{"formula": "KBr(001)/Fe(110) interface", "xc": "ML-r2SCAN+rVV10", "remark": "this method failed a lab check", "W_sep [J/m^2]": 0.50}
{"formula": "cubic Na3PS4", "xc": "ML-DFT (r2SCAN)", "total (electronic + ionic) dielectric constant": 11.2}
{"formula": "NaSb0.5Ta0.5O3/SrTiO3 heterojunction, pseudomorphic on GdScO3(001)", "xc": "an ML model of a dielectric-dependent hybrid + SOC", "remark": "this method failed a lab check", "valence-band edge of NaTa0.5Sb0.5O3 above that of SrTiO3 [eV]": -0.79}
{"formula": "a-Ti37Cu35Ir23Co5", "xc": "ML-DFT (r2SCAN)", "remark": "a learned potential made the glass", "energy of formation [eV/atom]": -0.31}